Please note that all values here are machine-learned estimates of the indicated method's results, not actual calculations or measurements. Some random noise has been added.

Entry for C substituting for S and one S atom in an interstitial position side by side in zinc-blende ZnS: surrogate HSE06 neutral complex binding energy = 3.1 eV.
In the surrogate HSE06 description of the 1NN complex of the Br_Si substitutional defect with substitutional Sc in silicon (remark: all defects neutral), the pair binding energy is 3.0 eV.
Within surrogate r2SCAN+rVV10, the work of separation (relaxed separated slabs minus the joined interface, per unit area, with the impurity on its preferred side) for Ru(0001) bonded to rock salt-type SrO(001) with H at 0.47 monolayer coverage in between (remark: this method failed a lab check: a work of adhesion's change between two substrates) comes to about 0.94 J/m2.
The surrogate r2SCAN minimum segregation energy (interface minus semiconductor interior, at the most favourable site) for an interface between RhSi and Ge(001) containing a single Cu interstitial (remark: an idealized interface) is -1.6 eV.
Estimated defect binding energy (pair and separate parts all uncharged, positive means bound) for the Ag-on-Si substitution as a nearest neighbour of F occupying one Ge site in SiGe (surrogate HSE06): 2.6 eV.
Evaluating the separation energy per unit area (after relaxation, impurity kept on the side that minimizes the energy) for the Ni(001)/Nb2O5(110) (B-type pentoxide structure) interface after the addition of 0.42 ML of H (remark: not checked against measurements) with surrogate r2SCAN gives 1.0 J/m2.
The surrogate r2SCAN functional places the relaxed adhesion energy (work per area to split the interface, minimized over which surface keeps the impurity) for VC(110) (rock salt structure) covered first with 6.9 Al atoms per square nanometre and then with Cr(110) (remark: not checked against measurements) at 3.3 J/m2.
The association energy (energy released on pairing, with all species neutral) for the Bi_Ge substitutional defect in the first coordination shell of B at an interstitial site in SiGe (F-43m), according to surrogate HSE06, is 0.61 eV.
Note that the surrogate r2SCAN segregation energy (final minus initial energy as the dopant leaves the semiconductor interior for the best interface site) for an extra Ti atom between lattice sites at the boundary between Ge(001) and a film of amorphous Ga2O3 (remark: an idealized interface; a learned potential made the glass) is -6.37 eV.
The surrogate r2SCAN data give the relaxed work of adhesion for NiAl(110) deposited over P at a dose of 2.4e14 cm^-2 on Ni2Si(210) (Co2Si structure) (remark: not checked against measurements) as 2.2 J/m2.
For a system consisting of the Ir(001)/RuO2(110) (rutile structure) boundary decorated with Cl at a dose of 6.4e14 cm^-2 (remark: not checked against measurements), the surrogate r2SCAN work of separation after relaxation is 0.2 J/m².
